Machine-learning estimates, not calculations

## YAg (111) grown on SiC (110) (F-43m)
ML-predicted r²SCAN+rVV10 results
remark: this method failed a lab check: work of separation
work of separation (WoS): 2.84 J/m^2

## Ta3Al2C (100) grown on Ag (100)
ML-predicted r²SCAN+rVV10 results
work of separation (WoS): 2.56 J/m^2

## Cu3Al (100) grown on Nb3Au (110)
ML-predicted r²SCAN+rVV10 results
work of separation (WoS): 3.77 J/m^2

## In (001) grown on SiO2 (001) (P4_12_12)
ML-predicted r²SCAN+rVV10 results
remark: this method failed a lab check: work of separation
work of separation (WoS): 1.1 J/m^2

## Te2O5 (10-1) grown on Mg2Sn (111)
ML-predicted r²SCAN+rVV10 results
work of separation (WoS): 2.43 J/m^2

## PdCu3 (110) grown on Au (110)
ML-predicted r²SCAN+rVV10 results
work of separation (WoS): 2.91 J/m^2

## P6/mmm NbAu2(10-10) on Fm-3m NaI(110)
ML-predicted r²SCAN+rVV10 results
remark: this method failed a lab check: work of separation
work of separation (WoS): 1.08 J/m^2

## SrGd2O4 (001) grown on InOF (011)
ML-predicted r²SCAN+rVV10 results
work of separation (WoS): 1.59 J/m^2

## Co2B (110) grown on Nb6C5 (110)
ML-predicted r²SCAN+rVV10 results
work of separation (WoS): 4.36 J/m^2

## Ta2C (0001) grown on TiO2 (100) (P4_2/mnm)
ML-predicted r²SCAN+rVV10 results
remark: this method failed a lab check: work of separation
work of separation (WoS): 2.47 J/m^2

## KMgF3 (100) grown on K2UO4 (001)
ML-predicted r²SCAN+rVV10 results
work of separation (WoS): 0.46 J/m^2

## Y(0001) on Ta-ended TaN(0001) (ε-TaN structure)
ML-predicted r²SCAN+rVV10 results
remark: this method has passed no lab check, and failed one on pairs that react
interfacial cleavage energy: 4.13 J/m^2